A fitted model's guesses for known or invented materials (not first-principles results)

When Gd3Si3O10 (C2/c) is calculated with ML-r2SCAN+U, the bulk elastic modulus is 123 GPa.
We ran ML-r2SCAN+rVV10 with HSE06 band edges on I4/mmm Ba2SnO4(001) on R-3m B(10-11) and found that its VBO (Ba2SnO4 − B) is -3.35 eV.
We ran ML-DFT (r2SCAN) on amorphous In43Zr24Zn23Ga10 oxide (remark: a learned potential made the glass) and found that its DC dielectric constant is 17.2.
When NbNi3 on c-BN(001) is calculated with ML-r2SCAN with HSE06 band edges (remark: this method failed a lab check), the Schottky barrier height for electrons is 3.50 eV.